| crystal | theory | remark | result |
|---|---|---|---|
| amorphous Ta40Sb38Al15Ti7 oxide | ML-HSE06 hybrid DFT | a learned potential made the glass | estimated gap with tail states 4.32 eV |
| glassy germanium-arsenic-selenium-sulfur (12 at.% Ge, 31 at.% As, 48 at.% Se and 9 at.% S) | ML-HSE06 hybrid DFT | a learned potential made the glass | estimated bandgap energy with band tails omitted 2.29 eV |
| glassy Si28.1Ta7.9O40.3N23.7 | ML-r2SCAN meta-GGA | a learned potential made the glass | estimated gap with tail states 2.35 eV |
| glassy Al-Mg-O (cation ratio Al:Mg = 68:32) | ML-r2SCAN meta-GGA | a learned potential made the glass | estimated gap with tail states 3.82 eV |
| glassy Al32.1Mg11.3O51N5.7 | ML-HSE06 hybrid DFT | a learned potential made the glass | estimated gap with tail states 4.15 eV |
| amorphous Ge44Ga12S31Te13 | ML-HSE06 hybrid DFT | a learned potential made the glass | estimated bandgap energy with band tails omitted 1.70 eV |
| glassy germanium-silicon-tellurium-sulfur (26 at.% Ge, 12 at.% Si, 33 at.% Te and 29 at.% S) | ML-r2SCAN+D3 | a learned potential made the glass | estimated bandgap energy with band tails omitted 1.36 eV |
| amorphous Si68La32 oxide | ML-HSE06 hybrid DFT | a learned potential made the glass | estimated gap with tail states 5.81 eV |
| glassy Si16.7Ta13.8Ti1.6O61.1N6.8 | ML-r2SCAN meta-GGA | a learned potential made the glass | estimated gap with tail states 2.93 eV |
| glassy germanium-tellurium-selenium (17 at.% Ge, 66 at.% Te and 17 at.% Se) | ML-HSE06 hybrid DFT | a learned potential made the glass | estimated bandgap energy with band tails omitted 1.37 eV |
| glassy germanium-antimony-tellurium-sulfur (12 at.% Ge, 18 at.% Sb, 39 at.% Te and 31 at.% S) | ML-HSE06 hybrid DFT | a learned potential made the glass | estimated bandgap energy with band tails omitted 1.67 eV |
| glassy germanium-silicon-sulfur (3 at.% Ge, 11 at.% Si and 86 at.% S) | ML-r2SCAN+D3 | a learned potential made the glass | estimated bandgap energy with band tails omitted 2.58 eV |
| glassy Ge-Sr-O (cation ratio Ge:Sr = 75:25) | ML-r2SCAN meta-GGA | a learned potential made the glass | estimated gap with tail states 3.51 eV |
| amorphous Y70Si30 oxynitride with 11% N | ML-r2SCAN meta-GGA | a learned potential made the glass | estimated gap with tail states 3.68 eV |
| amorphous As38Ga11Te51 | ML-HSE06 hybrid DFT | a learned potential made the glass | estimated bandgap energy with band tails omitted 1.40 eV |
| glassy germanium-arsenic-tellurium-selenium (37 at.% Ge, 14 at.% As, 37 at.% Te and 12 at.% Se) | ML-HSE06 hybrid DFT | a learned potential made the glass | estimated bandgap energy with band tails omitted 1.37 eV |
| amorphous Ge31S16As9Se44 | ML-HSE06 hybrid DFT | a learned potential made the glass | estimated bandgap energy with band tails omitted 2.22 eV |
| amorphous La68Si21Ta11 oxide | ML-HSE06 hybrid DFT | a learned potential made the glass | estimated gap with tail states 5.24 eV |
| glassy arsenic-antimony-selenium-sulfur (3 at.% As, 21 at.% Sb, 32 at.% Se and 44 at.% S) | ML-HSE06 hybrid DFT | a learned potential made the glass | estimated bandgap energy with band tails omitted 1.84 eV |
| glassy silicon-arsenic-tellurium-selenium (9 at.% Si, 42 at.% As, 37 at.% Te and 12 at.% Se) | ML-HSE06 hybrid DFT | a learned potential made the glass | estimated bandgap energy with band tails omitted 1.62 eV |
| glassy Y-Sc-Si-Ti-O (cation ratio Y:Sc:Si:Ti = 36:30:21:13) | ML-HSE06 hybrid DFT | a learned potential made the glass | estimated gap with tail states 4.76 eV |
| glassy Al-Mg-Si-Ti-O (cation ratio Al:Mg:Si:Ti = 66:19:8:7) | ML-r2SCAN meta-GGA | a learned potential made the glass | estimated gap with tail states 3.34 eV |
| glassy Si21.3Mg18.9O56.9N3 | ML-r2SCAN meta-GGA | a learned potential made the glass | estimated gap with tail states 3.82 eV |
| amorphous Al36Se31Mg17Sc16 oxide | ML-r2SCAN meta-GGA | a learned potential made the glass | estimated gap with tail states 3.57 eV |
| amorphous Al40Y38Sb22 oxide | ML-HSE06 hybrid DFT | a learned potential made the glass | estimated gap with tail states 4.62 eV |
| glassy germanium-antimony-tellurium-selenium (29 at.% Ge, 22 at.% Sb, 34 at.% Te and 15 at.% Se) | ML-r2SCAN+D3 | a learned potential made the glass | estimated bandgap energy with band tails omitted 1.04 eV |
| glassy germanium-silicon-tellurium-selenium (28 at.% Ge, 15 at.% Si, 14 at.% Te and 43 at.% Se) | ML-r2SCAN+D3 | a learned potential made the glass | estimated bandgap energy with band tails omitted 1.54 eV |
| amorphous Si83Tb17 oxide | ML-HSE06 hybrid DFT | a learned potential made the glass | estimated gap with tail states 5.89 eV |
| glassy cobalt-gallium-silicon-selenium-sulfur (24 at.% Co, 12 at.% Ga, 13 at.% Si, 30 at.% Se and 21 at.% S) | ML-r2SCAN+D3 | a learned potential made the glass | estimated bandgap energy with band tails omitted 1.83 eV |
| glassy Sc-Y-Sr-O (cation ratio Sc:Y:Sr = 71:18:11) | ML-r2SCAN meta-GGA | a learned potential made the glass | estimated gap with tail states 3.96 eV |
| glassy Si31.2Mg8.3O39.9N20.6 | ML-HSE06 hybrid DFT | a learned potential made the glass | estimated gap with tail states 4.44 eV |
| amorphous As22Sb3Se56Te19 | ML-r2SCAN+D3 | a learned potential made the glass | estimated bandgap energy with band tails omitted 1.32 eV |